Approximate values: calculated results with some random noise added.

[approximate r²SCAN] The E$_{rel}$ (lowest found at r = 4.51 Å, q = +2, zero at the nearest pair) for F on O's site next to Ge on Y's site in cubic Y2O3 (Ia-3) is about 0.63 eV.
At the approximate r²SCAN level, the pairing energy (energy released on pairing) for Y$_{Hf}$ (q = 0) + Y$_{Hf}$ (q = 0) -> (Y$_{Hf}$-Y$_{Hf}$) (q = 0) for a pair made of Y replacing Hf and Y replacing Hf in monoclinic ordered Hf$_{0.5}$Zr$_{0.5}$O$_{2}$ (Pc, an ordered alloy) is 0.16 eV.
If you need the pairing energy (energy released on pairing) for Al$_{Hf}$ (q = -1) + Mg$_{Hf}$ (q = 0) -> (Al$_{Hf}$-Mg$_{Hf}$) (q = -1) for a pair made of Al replacing Hf and Mg replacing Hf in monoclinic HfO$_{2}$ (P2$_{1}$/c) (remark: the host may rearrange around Al_Hf–Mg_Hf(-1)), approximate r²SCAN gives 1.2 eV.
Next is a pair made of Y replacing Ti and an O vacancy defect in anatase TiO$_{2}$ (remark: Y_Ti–v_O(+1) is lower with its parts further apart), where approximate HSE puts the pairing energy (energy released on pairing) for neutral pair from neutral constituents at about 2.84 eV.
As for a pair made of Be replacing Ga and a Ga vacancy defect in β-Ga$_{2}$O$_{3}$ (C2/m) (remark: Be_Ga–v_Ga(+1) can rearrange into a lower defect; a lower state of Be_Ga–v_Ga(+1) may be missing; Be_Ga–v_Ga can rearrange into a lower defect; v_Ga(+1) can rearrange into a lower defect; the host may rearrange around v_Ga(+1); v_Ga can rearrange into a lower defect), the pairing energy (energy released on pairing) for Be$_{Ga}$ (q = 0) + Vac$_{Ga}$ (q = +1) -> (Be$_{Ga}$-Vac$_{Ga}$) (q = +1) with approximate HSE comes out at about 0.7 eV.
With the approximate HSE functional, the barrier to long-range migration in three dimensions for interstitial Ni diffusion in zinc-blende ZnTe (F$\bar{4}$3m, q = 0) works out to 0.57 eV.
Approximate PBE0 | a pair made of La replacing Hf and Sc replacing Hf in orthorhombic HfO$_{2}$ (Pca2$_{1}$) (remark: the host may rearrange around La_Hf–Sc_Hf(+2); the host may rearrange around La_Hf(+1); the host may rearrange around Sc_Hf(+1)) | pairing energy (energy released on pairing) for La$_{Hf}$ (q = +1) + Sc$_{Hf}$ (q = +1) -> (La$_{Hf}$-Sc$_{Hf}$) (q = +2) | 0.9 eV
With the approximate HSE functional, the pairing energy (energy released on pairing) for neutral pair from neutral constituents for a pair made of La replacing Ca and interstitial H in fluorite CaF$_{2}$ works out to about 3.5 eV.
The upper-bound estimate of the three-dimensional migration energy barrier for Ni migration by the interstitial mechanism in SiC (P63mc, 4H, charge 0), according to approximate r²SCAN, is 2.5 eV.
For the barrier to long-range migration in three dimensions of interstitial Br diffusion in 3C-SiC (F$\bar{4}$3m, q = +1) (remark: r2SCAN's barrier changed by -0.31 eV from the smaller supercell to the larger, so it may not be converged in the cell's size; In r2SCAN a form with the displaced host atom further from the guest, or the host further rearranged, lies up to 0.4 eV below the lowest compact form), approximate r²SCAN yields 2.2 eV.
In this work, the CBO (Sb$_{2}$Te$_{3}$ relative to SnS$_{2}$) for Sb2Te3 on SnS2 (remark: unreliable, as it has next to no gap) at the approximate r2SCAN+rVV10 with HSE06 band edges level is about 0.27 eV.
Approximate HSE pairing energy (energy released on pairing) for neutral pair from neutral constituents for a pair made of F replacing O and Sc replacing Hf in monoclinic ordered Hf$_{0.5}$Zr$_{0.5}$O$_{2}$ (Pc, an ordered alloy): 5.5 eV.
In this work, the [1 2 $\bar{1}$] migration barrier for interstitial Ca diffusion in rhombohedral LaAlO$_{3}$ (R$\bar{3}$c, q = +2) at the approximate r²SCAN level is about 1.33 eV.
